Read every value below as a machine-learned estimate of what the stated method would give, not as a calculation or measurement. Some random noise has been added.

In this work, the interface segregation energy for an extra H atom between lattice sites at an interface site in the Sc3Si5/SiGe(001) stack (remark: an idealized interface) at the ML-estimated r2SCAN level is about -1.10 eV.
System: As at a site normally held by Si at the boundary between Si(110) and a film of NiGe (MnP type) (remark: an idealized interface); functional: ML-estimated r2SCAN; segregation energy: about -0.6 eV.
In this work, the solute segregation energy (energy with the dopant at its preferred interface site less that with it in the semiconductor) for interstitial Na at the interface that Ge(001) forms with Pd5B2 (remark: an idealized interface) at the ML-estimated r2SCAN level is -1.72 eV.
Applied to the NiGa/Si(111) heterointerface hosting interstitial Zr (remark: an idealized interface), ML-estimated r2SCAN gives the interface segregation energy as about -2.4 eV.
In this work, the best-site segregation energy for P at a site normally held by Si sitting between the IrGa film and the Si(111) surface (remark: an idealized interface) at the ML-estimated r2SCAN level is about -1.6 eV.
The predicted segregation energy for the Yb3Ge5/Ge(111) interface with interstitial Fe (remark: an idealized interface), using ML-estimated r2SCAN, is -1.61 eV.
Next is substitutional C on the Si site at the Rh2Si/Si(110) interface (remark: an idealized interface), where ML-estimated r2SCAN puts the energy of segregation (dopant at the optimal interface site minus dopant in the semiconductor) at -0.1 eV.
